La2Ru2Ga in C222
functional: ML-r2SCAN
heat of formation: -0.43 eV per atom